ML estimates for real and hypothetical materials (not simulated directly)

Task: estimate the ML-r²SCAN result for triclinic O₁₄Sb₅Sc (P1̄).
Answer: ε(0) 12.2